Q: What does ML-r2SCAN+rVV10 give for the (10-14) surface of ZnCO3 in R-3c?
A: The E_vac − E_VBM is 7.02 eV.

Task: estimate the ML-r²SCAN result for K2W2O7(010) surface in P-1, triclinic.
Answer: E_vac − E_VBM 5.97 eV

Task: estimate the ML-r2SCAN+rVV10 result for NaBr(10-10) surface in P63mc, hexagonal.
Answer: E_vac − E_VBM 6.79 eV

Task: estimate the ML-r²SCAN result for Rb2KCd2F7(001) surface in I4/mmm, tetragonal.
Answer: E_vac − E_VBM 5.97 eV

Task: estimate the ML-r2SCAN+rVV10 result for Ac3GaSe6(110) surface in Cmc21, orthorhombic.
Answer: E_vac − E_VBM 4.91 eV

Q: What does ML-r²SCAN give for the (110) surface of K4WO5 in I4?
A: The E_vac − E_VBM is 3.39 eV.

Task: estimate the ML-r2SCAN+U+rVV10 result for MnV4O5(010) surface in Cmc21, orthorhombic.
Answer: E_vac − E_VBM 3.17 eV

Q: What does ML-r²SCAN give for MgSb2Se4(211) surface in Pnma, orthorhombic?
A: The E_vac − E_VBM is 5.45 eV.

Q: What does ML-r²SCAN give for the (110) surface of K2GeTe3 in P-1?
A: The E_vac − E_VBM is 4.61 eV.

Task: estimate the ML-r2SCAN+rVV10 result for Ba3Al3N5(110) surface in P-1, triclinic.
Answer: E_vac − E_VBM 1.95 eV

Task: estimate the ML-r²SCAN result for CsFeSe2(001) surface in Immm, orthorhombic.
Answer: E_vac − E_VBM 3.94 eV

Task: estimate the ML-r²SCAN result for Ca5Cu2N4(111) surface in P4/ncc, tetragonal.
Answer: E_vac − E_VBM 2.53 eV